Estimates only: a machine-learned model predicted what each named method would give, and no value below is a calculation or measurement. Some random noise has been added.

Within the ML-estimated HSE06 approximation, the cluster binding energy (isolated neutral vacancy and dopants minus the neutral cluster) for a vacancy decorated with three Sb and one Al on adjacent substitutional sites in Si takes the value 5.9 eV.
Turning to a pair of adjacent defects in monolayer WSe2 comprising the Pd_W substitutional defect and substitutional Cl on the Se site, the ML-estimated HSE06 neutral-pair binding energy (positive when the pair is more stable than its separate neutral parts) amounts to 2.5 eV.
Question: For N at an interstitial site immediately neighbouring an extra B atom between lattice sites in cuprite Cu2O, what is the pair binding energy (energy of the isolated neutral defects minus that of the neutral pair) in ML-estimated HSE06? Answer: 4.3 eV.
Checked the ML-estimated HSE06 neutral complex binding energy for silicon with Bi on the Si sublattice sitting right next to an interstitial Mn atom and got 0.2 eV.
Applied to a single Ti interstitial next to one Mn atom in place of a host Si atom in HfSiO4 (I41/amd), ML-estimated HSE06 gives the pair binding energy (energy of the isolated neutral defects minus that of the neutral pair) as about 7.1 eV.
For an interface between Ni5Ga3 (relaxed from COD 1523251) and Si(001) containing Sn at a site normally held by Si (remark: an idealized interface), the ML-estimated r2SCAN dopant segregation energy (positive if the dopant prefers the semiconductor interior to every interface site) is -0.50 eV.
The ML-estimated HSE06 result for the complex binding energy (sum of the two neutral formation energies minus that of the neutral pair) of the nearest-neighbour configuration of the Pt-on-Zn substitution and the Zn vacancy in ZnO is about 2.7 eV.
In the ML-estimated r2SCAN description of the RhTe2 (relaxed from COD 1538719)/Ge(110) heterointerface hosting an interstitial vanadium atom (remark: an idealized interface), the interfacial segregation energy (energy at the preferred interface site, taking the semiconductor interior as zero) is -2.80 eV.
Applied to the nearest-neighbour configuration of Mo at an interstitial site and substitutional Na on the Al site in Al2O3 (R-3c) (remark: all defects neutral), ML-estimated HSE06 gives the binding energy as 7.52 eV.
Q: What is the ML-estimated r2SCAN+rVV10 work of separation for the Bi(0001)/ZrO2(101) (tetragonal zirconia structure) interface after the addition of 10.3 atoms of Si per square nanometre (remark: this method failed a lab check: a work of adhesion's change between two substrates)? A: 0.81 J/m².
Our ML-estimated HSE06 estimate of the pairing energy (isolated neutral defects minus neutral pair, positive if bound) for substitutional Na on the Al site next to the F_i defect in θ-Al2O3 is 2.6 eV.
Our ML-estimated HSE06 estimate of the binding energy (drop in energy from two distant neutral defects to one neutral pair) for Ag substituting for Ge directly beside one Co atom in an interstitial position in germanium is 1.1 eV.
The ML-estimated HSE06 number for the binding energy (separated minus paired, all defects neutral) of a single La atom replacing Si and Re at a site normally held by Si in adjacent positions in the SiGe, ordered as zinc blende (the real alloy is random) lattice is 0.99 eV.
Note on NiAl(110) deposited over a sheet density of 1.5e14 O atoms per cm² on VB(101) (CrB structure) (remark: this method has passed no lab check, and failed one on pairs that react): relaxed film-substrate work of separation with ML-estimated r2SCAN+rVV10 is 3.1 J/m².
Going by ML-estimated HSE06, the pair binding energy (energy of the isolated neutral defects minus that of the neutral pair) for the nearest-neighbour pair of one Bi atom in place of a host Si atom and one Mn atom in place of a host Si atom in Si should be 1.8 eV.
Our ML-estimated HSE06 estimate of the trap binding energy (last interstitial only, all species neutral, positive if trapped) for an extra W atom between lattice sites added to the vacancy-centred Te3V cluster in Si is about 1.05 eV.
The interfacial work of separation obtained with ML-estimated r2SCAN+rVV10 for the Bi(0001)-on-NiSi2(110) (fluorite structure) interface carrying 10.6 atoms of Si per square nanometre (remark: this method has passed no lab check, and failed one on pairs that react) is 0.6 J/m².
Estimated complex binding energy (sum of the two neutral formation energies minus that of the neutral pair) for a complex of one Ag atom in an interstitial position and one Sb atom in place of a host As atom at nearest-neighbour separation in zinc-blende BAs (ML-estimated HSE06): 0.3 eV.
